In2Pt3Sr in P6/mmm, hexagonal, (10-10) surface plane by ML-DFT-r2SCAN → surface energy γ 1.2 J m⁻²
Fd-3m ZnAl2O4 (111) with a P4/mmm FePt (001) overlayer by ML-r2SCAN+rVV10 (remark: this method failed a lab check) → ideal work of separation (W_sep) 3.0 J m⁻²